Estimated by a model fitted to DFT

[surrogate r2SCAN+rVV10] cubic NdZn(110)/orthorhombic K2SO4(100) interface (remark: this method failed a lab check: work of separation): work of separation = 0.5 J m-2
[surrogate r2SCAN+rVV10] Be(0001)–TaB(101) interface (remark: this method has passed no lab check, and failed one on pairs that react): work of separation = 3.3 J m-2
[surrogate r2SCAN+rVV10] rhombohedral CaSnO3(10-14)/orthorhombic Bi2S3(100) interface: work of separation = 0.6 J m-2
[surrogate r2SCAN+rVV10] tetragonal Nb5Si3(110)/tetragonal Ir3Si(001) interface: work of separation = 5.1 J m-2
[surrogate r2SCAN+rVV10] orthorhombic Hf3AlN(001)/orthorhombic YSi(010) interface: work of separation = 1.9 J m-2
[surrogate r2SCAN+rVV10] Pm-3m ZrRu(110) on P63/mmc NbSe2(0001): work of separation = 2.3 J m-2
[surrogate r2SCAN+rVV10] P21/m ZrTe3(001) on Fm-3m Ag(100): work of separation = 1 J m-2
[surrogate r2SCAN+rVV10] Ca(001)–HfSi2(101) interface (remark: this method has passed no lab check, and failed one on pairs that react): work of separation = 1.9 J m-2
[surrogate r2SCAN+rVV10] cubic YPt2(111)/cubic InSb(111)B interface (remark: this method failed a lab check: work of separation): work of separation = 2.4 J m-2
[surrogate r2SCAN+rVV10] rhombohedral Ba2PCl(10-14)/rhombohedral AgScO2(01-12) interface: work of separation = 0.9 J m-2
[surrogate r2SCAN+rVV10] hexagonal PtSn(10-11)/cubic Au(110) interface: work of separation = 2.3 J m-2
[surrogate r2SCAN+rVV10] NiAl(110)–W5Si3(101) interface (remark: this method has passed no lab check, and failed one on pairs that react): work of separation = 3.5 J m-2
[surrogate r2SCAN+rVV10] orthorhombic CuSe2(101)/W(100) [Im-3m] interface: work of separation = 4.6 J m-2
[surrogate r2SCAN+rVV10] I4/mmm NbGa3(112) on Pnma Ir2Si(010): work of separation = 3.8 J m-2
[surrogate r2SCAN+rVV10] orthorhombic AlGaN2(100) [wurtzite (11-20)]/orthorhombic NaMgF3(010) interface: work of separation = 2 J m-2
[surrogate r2SCAN+rVV10] orthorhombic Ni3B(010)/hexagonal HfB2(10-11) interface: work of separation = 5.1 J m-2